However they are worded, all statements below give machine-learned estimates of the named method's results, not calculations or measurements. Some random noise has been added.

In the ML-DFT-r2SCAN description of the Re2P/Si(100) heterointerface hosting one Be atom in place of a host Si atom (remark: an idealized interface), the solute segregation energy (energy with the dopant at its preferred interface site less that with it in the semiconductor) is about -2.2 eV.
Within ML-DFT-r2SCAN, the energy of segregation (dopant at the optimal interface site minus dopant in the semiconductor) for the Cu/Si(100) heterointerface hosting one Hf atom in an interstitial position (remark: an idealized interface) comes to -2.5 eV.
The ML-DFT-r2SCAN segregation energy (minimum dopant energy over interface sites minus its energy within the semiconductor) for a single Nb interstitial at the junction of V3Pt and Ge(110) (remark: an idealized interface) is -2.1 eV.
With ML-DFT-r2SCAN, the segregation energy (energy change on moving the dopant from inside the semiconductor to its most stable interface site) for substitutional Al at the interface of LaC2 on Si(100) (remark: an idealized interface) is -0.7 eV.
ML-DFT-r2SCAN puts the bulk-to-interface segregation energy for the Ru_i defect at the interface of a-Al0.6Ti0.4O1.7 on Si(100) (remark: an idealized interface; a learned potential made the glass) at -0.43 eV.
For substitutional In sitting between the Fe3Si film and the SiGe(110) surface (remark: an idealized interface), the dopant segregation energy expected from ML-DFT-r2SCAN is -1.2 eV.
In the ML-DFT-r2SCAN description of Mo3Si on Ge(111) with the Zr_i defect at the interface (remark: an idealized interface), the dopant segregation energy (positive if the dopant prefers the semiconductor interior to every interface site) is -3.3 eV.
[ML-DFT-r2SCAN] The interface segregation energy for a single N atom replacing Si at the interface that Si(110) forms with TaB2 (remark: an idealized interface) is -2.91 eV.
The entry for a single Pt interstitial at the interface of a-Y0.6B0.4O1.5 on Si(100) (remark: an idealized interface; a learned potential made the glass) records the ML-DFT-r2SCAN segregation energy as -1.09 eV.
For a system consisting of the Hf_i defect where ZrCu5 meets Si(111) (remark: an idealized interface), the ML-DFT-r2SCAN interface segregation energy (referenced to the dopant inside the semiconductor, negative if the best interface site attracts it) is about -1.73 eV.
The ML-DFT-r2SCAN value of the bulk-to-interface segregation energy for the Fe interstitial sitting between the AuAl2 film and the SiGe(100) surface (remark: an idealized interface) is -2.1 eV.
Modelling Al occupying one Si site at the interface of SiGe(110) with an overlayer of YSb (remark: an idealized interface) with ML-DFT-r2SCAN, one finds that the segregation energy (best interface site versus semiconductor bulk, negative values favour pile-up) is -0.2 eV.
We consider interstitial C located at the SiGe(110)/Ta boundary (remark: an idealized interface), for which the ML-DFT-r2SCAN bulk-to-interface segregation energy is -2.9 eV.
ML-DFT-r2SCAN puts the segregation energy (best interface site versus semiconductor bulk, negative values favour pile-up) for the ScGe/SiGe(110) interface with an interstitial Nb atom (remark: an idealized interface) at about -1.4 eV.
The table lists the ML-DFT-r2SCAN segregation energy per dopant atom for Ga at a site normally held by Si at the interface of a-Sc0.9Hf0.1O1.55 on Si(100) (remark: an idealized interface; a learned potential made the glass) as 0.4 eV.
The ML-DFT-r2SCAN number for the best-site segregation energy of the Zr5Ge3/Si(110) heterointerface hosting a substitutional Al atom (remark: an idealized interface) is -1.05 eV.
The best-site segregation energy (interface minus semiconductor interior) obtained with ML-DFT-r2SCAN for Hf3Si2 on Si(111) with a single O interstitial at the interface (remark: an idealized interface) is -2.0 eV.
For the Y/Si(111) heterointerface hosting the Ni interstitial (remark: an idealized interface), we find the ML-DFT-r2SCAN best-site segregation energy (interface minus semiconductor interior) to be -1.6 eV.
